Estimates for ideal, clean interfaces

With estimated r2SCAN+rVV10, we obtain for Cmcm CrB(111) on Pm-3m KMgH3(100) (remark: this method failed a lab check: work of separation) a separation work of 0.66 J/m2.
Calculations on a Sr (111)/YB-terminated aluminium diboride-structured YB2 (11−21) stack with estimated r2SCAN+rVV10 (remark: this method has passed no lab check, and failed one on pairs that react) yield an ideal work of separation (W_sep) of 1.64 J/m2.
Calculations on zircon-type ZrSiO4 (100) on cubic BP (110) with estimated r2SCAN+rVV10 yield a separation work of 0.63 J/m2.
Calculations on hexagonal Al5C3N (0001) on cubic Rb2PtCl6 (111) with estimated r2SCAN+rVV10 yield a separation work of 0.52 J/m2.
Calculations on orthorhombic NiGe (001) on cubic YZn (100) with estimated r2SCAN+rVV10 yield a separation work of 3.04 J/m2.
With estimated r2SCAN+rVV10, we obtain for Im-3m W(110) on P-3m1 MgAl2C2(0001) (remark: this method failed a lab check: work of separation) a separation work of 2.52 J/m2.
With estimated r2SCAN+rVV10, we obtain for a Pt (111)/Zr-terminated orthorhombic perovskite-structured CaZrO3 (010) stack (remark: this method failed a lab check: a work of adhesion's change between two substrates) an ideal work of separation (W_sep) of 1.49 J/m2.
With estimated r2SCAN+rVV10, we obtain for Pm-3n Nb3Ge(100) on P213 PdGa(110) a separation work of 3.39 J/m2.
With estimated r2SCAN+rVV10, we obtain for cubic ZnSe (110) on hexagonal WS2 (0001) a separation work of 0.25 J/m2.
Calculations on face-centered cubic Pd (111) on hexagonal ZrB2 (0001) with estimated r2SCAN+rVV10 yield a separation work of 5.51 J/m2.
Calculations on tetragonal AgLaOS (001) on orthorhombic Sr3P4 (110) with estimated r2SCAN+rVV10 yield a separation work of 1.4 J/m2.
With estimated r2SCAN+rVV10, we obtain for CsCl-type PrMg (100) on cubic CoAl (100) a separation work of 4.01 J/m2.
Calculations on Pnma CaSnO3(100) on P31c Si3N4(10-10) with estimated r2SCAN+rVV10 yield a separation work of 3.81 J/m2.
Calculations on face-centered cubic Al (110) on cubic Mo3Ge (100) with estimated r2SCAN+rVV10 yield a separation work of 3.94 J/m2.
Calculations on pyrochlore Bi2Ru2O7 (100) on rhombohedral BaSiF6 (10-10) with estimated r2SCAN+rVV10 (remark: this method failed a lab check: work of separation) yield a separation work of 0.57 J/m2.
Calculations on Fm-3m Rh(110) on F-43m BP(100) with estimated r2SCAN+rVV10 (remark: this method failed a lab check: work of separation) yield a separation work of 5.04 J/m2.